Approximate values from a learned model for known or invented materials:

We ran ML-r2SCAN on trigonal TiSnO3 (space group P-31c, #163) (temperature: 300 K) and found that its lattice thermal conductivity (c) is 2.8 W/(m K). When CsHoTe2 (space group P63/mmc) is calculated with ML-HSE06, the birefringence is 0.24. When orthorhombic ZnGa3As3Te (space group Pmn21, #31) is calculated with ML-HSEsol, of the electrons alone, at long wavelengths, the refractive index is 3.2. When a MgAg(110)/AuZn(110) stack is calculated with ML-r²SCAN+rVV10, the shortest distance across is 2.6 Å.